The numbers that follow are not calculations or measurements: all are machine-learned estimates of what the specified method would give. Some random noise has been added.

In the ML-predicted HSE06 description of substitutional F on the O site directly beside substitutional Te on the O site in quartz-type GeO2, the neutral-state binding energy is -0.26 eV.
ML-predicted HSE06 puts the pair binding energy for the O vacancy with the Sb_O substitutional defect as its nearest neighbour in anatase TiO2 (remark: all defects neutral) at about 1.61 eV.
With exchange and correlation described by ML-predicted HSE06, the defect-pair binding energy (all species neutral, positive for attraction) for the nearest-neighbour pair of an extra Nb atom between lattice sites and the Sc interstitial in monoclinic HfO2 is about -0.1 eV.
ML-predicted HSE06 | an empty Sc lattice site paired with the Si-on-Sc substitution at nearest-neighbour distance in bixbyite Sc2O3 | pair stabilization energy (energy saved by combining two neutral defects into a neutral complex) | 4.6 eV
For one H atom in an interstitial position and the Ni_Hf substitutional defect in adjacent positions in the HfO2 (Pca21) lattice, the pair binding energy (neutral charge states, negative if unbound) at the ML-predicted HSE06 level of theory is 5.49 eV.
For the pair binding strength (energy by which the neutral pair lies below its separate neutral constituents) for a complex of one Na atom in place of a host La atom and the Se-on-O substitution at nearest-neighbour separation in rhombohedral LaAlO3, the ML-predicted HSE06 value is 1.3 eV.
Note that the ML-predicted HSE06 binding energy (energy released when two neutral defects form a neutral pair) for a pair of adjacent defects in monolayer MoSe2 comprising substitutional Be on the Mo site and Ru occupying one Mo site is about 0.7 eV.
With the ML-predicted HSE06 functional, the neutral-pair binding energy (positive when the pair is more stable than its separate neutral parts) for a single Nb interstitial in the first coordination shell of an interstitial Al atom in bixbyite Y2O3 works out to about 0.3 eV.
Result for vanadium at a site normally held by Ge paired with a vacancy left by a missing Ge atom at nearest-neighbour distance in GeO2 (P3121), ML-predicted HSE06 level, neutral-pair binding energy: 4.50 eV.
For the complex binding energy (sum of the two neutral formation energies minus that of the neutral pair) for GaP (F-43m) with As occupying one P site sitting right next to a vacancy on the P sublattice, the ML-predicted HSE06 value is 0.8 eV.
The ML-predicted HSE06 defect-defect binding energy for the Na_W substitutional defect with substitutional Zn on the W site as its nearest neighbour in monolayer WSe2 (remark: all defects neutral) is about 0.5 eV.
ML-predicted HSE06 | the first-neighbour pair formed by the Sc interstitial and one Mn atom in an interstitial position in 3C-SiC | binding energy (separated minus paired, all defects neutral) | about 2.8 eV
For monolayer MoTe2 with F at a site normally held by Mo sitting right next to Si at a site normally held by Te, the neutral-pair binding energy at the ML-predicted HSE06 level of theory is about 3.2 eV.
